Estimates from a network trained on simulations for possibly hypothetical materials (not first-principles results).

## SnCrS4 (Cmmm), (100) face
ML-r2SCAN results
mean in-plane tensile surface stress: 0.59 N/m

## SrPtGe3 (I4mm), (100) surface
ML-r2SCAN results
mean in-plane tensile surface stress: 1.67 N/m

## Ir3Mg4Ca2O12 (P2_1/c), (11-1) face
ML-r2SCAN results
mean in-plane tensile surface stress: 1.48 N/m

## Hf2C3N4 (P-3m1), (0001) face
ML-r2SCAN results
mean in-plane tensile surface stress: 1.83 N/m

## Pt5Sb3 (Pbam), (100) face
ML-r2SCAN results
mean in-plane tensile surface stress: 1.62 N/m

## CaPtIn (Pnma), (100) surface
ML-r2SCAN results
mean in-plane tensile surface stress: 1.12 N/m

## Ce2N2Te (P-3m1), (01-11) surface
ML-r2SCAN results
mean in-plane tensile surface stress: 1.17 N/m

## FeBa3O (Pm-3m), (110) face
ML-r2SCAN+rVV10 results
mean in-plane tensile surface stress: 0.44 N/m